Formula & Space group & System & Method & Remark & Result \\
\hline
Pm-3n Cr3Si(110) on I-42d ZnGeAs2(110) & - & - & ML-r2SCAN+rVV10 & this method failed a lab check & work of separation 3.42 J/m² \\
film of orthorhombic TaNi$_{3}$(001) on cubic InP(110) & - & - & ML-r2SCAN+rVV10 with HSE06 band edges & this method failed a lab check & electron barrier 0.26 eV \\
OsB$_{2}$(210) (ruthenium diboride type)–Ni(111) interface & - & - & ML-r2SCAN+rVV10 & this method failed a lab check & work of separation 3.84 J/m² \\
Cmcm YGe(001) on Pm-3m ZrRh3(110) & - & - & ML-r2SCAN+rVV10 & this method failed a lab check & work of separation 3.94 J/m² \\
Ca$_{3}$O$_{2}$ & Cmcm, orthorhombic & - & ML-HSE06 hybrid DFT & - & predicted band gap 0.00 eV \\
Li$_{2}$Sc$_{2}$Co$_{4}$Ir$_{3}$O$_{13}$ & R$\bar{3}$, rhombohedral & - & ML-r2SCAN meta-GGA & - & energy of formation -1.70 eV per atom \\
CaMgBr$_{4}$ & P4$_{2}$/m, tetragonal & (111)-oriented surface & ML-RPBE & - & adsorption energy of O by RPBE 1.74 eV \\
Li$_{3}$InO$_{6}$ & P2$_{1}$/m, monoclinic & - & ML-r2SCAN, with HSE06's ε∞ & - & static permittivity 11.4 \\
C9H15FeNO7S2 & Cc & - & ML-HSE06 hybrid DFT & - & predicted band gap 3.71 eV \\
Mo & - & single chromium impurity atom & ML-r2SCAN meta-GGA & - & heat of solution from its element 0.20 eV \\
Y$_{2}$NiPt$_{16}$Rh$_{3}$ & I4$_{1}$md, tetragonal & - & ML-r2SCAN meta-GGA & - & predicted band gap 0.00 eV \\
CsAlSn$_{3}$P$_{4}$ & P2$_{1}$/m, monoclinic & - & ML-vdW-DF-cx & - & energy of formation -0.30 eV per atom \\
K$_{2}$Sb$_{4}$Se$_{5}$S$_{2}$ & P2$_{1}$/m, monoclinic & - & ML-HSE06 hybrid DFT & - & predicted band gap 1.49 eV \\
interface of Y$_{0.5}$Bi$_{0.5}$ScO$_{3}$ with LaSc$_{0.75}$Y$_{0.25}$O$_{3}$, strained to KSbO$_{3}$ (001) & - & - & an ML model of a dielectric-dependent hybrid+SOC & this method failed a lab check & electron barrier from the first layer into the second 1.16 eV \\
NdNiCu & Pnma, orthorhombic & neutral nickel vacancy, Ni-rich limit & ML-r2SCAN meta-GGA & - & defect formation energy 0.70 eV \\
C$_{17}$H$_{17}$FN$_{2}$B$_{3}$ & P$\bar{1}$, triclinic & - & ML-r2SCAN+rVV10 & - & mean electron mass 6.2 electron masses \\